Output of a DFT surrogate

Calculations on monolayer GaTe on Pb(111) with ML-r2SCAN+rVV10 with HSE06 band edges (remark: this method failed a lab check) yield an electron injection barrier of 0.44 eV.

With ML-r2SCAN, we obtain for the (011) surface plane of LaP5O14 (P1) a surface energy γ of 0.66 J m-2.